Estimates, from a fitted model

ML-estimated band gap [electron volts]:
CsO7PrTa2: 3.79
Cl2CuO4S4: 2.39
Br3CuRb: 1.73
RbDyS1.6O0.4: 3.70
ZnBi2Sb2Se7: 0.75
Li2ZnSiSe4: 3.08
monoclinic Ge2MgNa4S6 (C2, monoclinic): 3.15
Fe0.74Ge0.26Se: 0.82
Ag2AuI5O15: 2.58
Ba0.2Hg0.8S3: 2.29
Na2In1.4Ga0.6GeSe6: 2.47
CaCo2K5O8V: 2.02
DyKSe2: 3.09
CdS0.97Se0.03: 2.38
Ba2CoO10Pt2Te: 1.89
CaLi2Se4Si: 3.27
As3Be2Cs3Se15Zn7: 2.18
KLaS4Si: 3.86
Cs2Sr0.98Mn0.02N12: 3.90
RbTaMoO6 (Fd-3m): 3.23
hexagonal EuO6 (P63/mmc, hexagonal): 2.06
DyO8RbTe3: 3.49
Bi0.46Sb1.54Se1.94S1.06: 0.97
Cu2GeSe1.31S1.69: 1.36